Estimates from a network trained on simulations (not calculations)

[ML-r2SCAN+rVV10] AgGa5Se8 (No. 111): cohesive energy Ec = 3.47 eV per atom
[ML-r2SCAN] GaVSe2 (P-6m2): ε″ (interband, 1 eV) = 22.1
[ML-r2SCAN+rVV10] Sr3Ag2S4 (R-3m): hole density-of-states effective mass = 2.14 mₑ
[ML-r2SCAN+rVV10 shifted to the HSE06 gap] Ge2As4SiS10 (No. 135): refractive index at 589 nm (E ⊥ c) = 2.79
[ML-r2SCAN+rVV10] Cd5SO4 (No. 156): C33 = 124 GPa
[ML-r2SCAN] Hf5Ru4Mg (P4/mmm): minimum unscreened plasma energy over polarizations = 1.87 eV
[ML-r2SCAN] HoFe9Si4 (No. 140): C44 = 58.2 GPa
[ML-r2SCAN+rVV10] P63/mmc Zn(0001) on R-3c GaF3(0001): shortest nearest-neighbour distance across the interface = 2.04 Å
[ML-r2SCAN+rVV10] K2Li6In6Te13 (Pmm2): largest phonon band gap = 62 cm-1
[ML-r2SCAN] SrAu4Ga2 (P42/mbc): ε″ (interband, 1.25 eV) = 28.0
[ML-r2SCAN] HfRuNiPd (No. 216): ε″ (interband, 1 eV) = 45.9
[ML-r2SCAN] Si16OS31 (No. 5): K = 19 GPa
[ML-r2SCAN] W2SeO5 (No. 107): energy separation between the two lowest conduction bands = 0.52 eV
[ML-r2SCAN] EuPd2Ni2 (No. 129): estimated band gap in the presence of spin-orbit coupling = 0.00 eV
[ML-r2SCAN] Ce8Rh13B12 (No. 166): ε″ (interband, 0.5 eV) = 57
[ML-r2SCAN] TbRh2Ge2 (No. 139): K = 146 GPa